ML estimates for possibly hypothetical materials:

single-layer MoS2 covered by amorphous Mg0.7Zr0.3Se1.3 by ML-r²SCAN with hybrid band edges (remark: a learned potential made the glass; this method failed a lab check) → conduction band offset (Mg0.7Zr0.3Se1.3 minus MoS2) 1.63 eV
Si covered by amorphous Al0.8La0.2O1.5 by ML-r²SCAN with hybrid band edges (remark: a learned potential made the glass; this method failed a lab check) → conduction band offset (Al0.8La0.2O1.5 minus Si) 1.79 eV
amorphous Sc0.7Al0.3O0.91N0.39 on 4H-SiC by ML-r²SCAN with hybrid band edges (remark: a learned potential made the glass; this method failed a lab check) → conduction band offset (Sc0.7Al0.3O0.91N0.39 minus 4H-SiC) 0.38 eV
4H-SiC covered by amorphous Sm0.5B0.5O0.91N0.39 by ML-r²SCAN with hybrid band edges (remark: a learned potential made the glass; this method failed a lab check; 4f levels left out) → conduction band offset (Sm0.5B0.5O0.91N0.39 minus 4H-SiC) 0.77 eV
GaN covered by amorphous Hf0.9Ba0.1O1.9 by ML-r²SCAN with hybrid band edges (remark: a learned potential made the glass; this method failed a lab check) → conduction band offset (Hf0.9Ba0.1O1.9 minus GaN) 1.98 eV
Si covered by amorphous AlO1.29N0.14 by ML-r²SCAN with hybrid band edges (remark: a learned potential made the glass; this method failed a lab check) → conduction band offset (Al1O1.29N0.14 minus Si) 1.41 eV
4H-SiC covered by amorphous Zr0.8Ta0.2O2.1 by ML-r²SCAN with hybrid band edges (remark: a learned potential made the glass; this method failed a lab check) → conduction band offset (Zr0.8Ta0.2O2.1 minus 4H-SiC) 0.30 eV
amorphous AlNbO4 on SiGe3 by ML-r²SCAN with hybrid band edges (remark: a learned potential made the glass; this method failed a lab check) → conduction band offset (AlNbO4 minus SiGe3) 1.16 eV